Learned estimates of DFT results for known or invented materials (not simulated directly)

Li2ZnSiO4 (space group Pmn2_1)
functional: ML-r2SCAN shifted to the HSE06 gap
optical absorption coefficient for vertical transitions at a wavelength of 589 nm: 0.0 per μm

C13H11ClCuP3 (space group Cmc2_1)
functional: ML-r2SCAN+rVV10
predicted ∂Eg/∂(ln V): 1.07 eV